At the ML-r2SCAN meta-GGA level, Na₂Cd(PO₄)F (space group Pnma) shows an electronic permittivity of 2.54.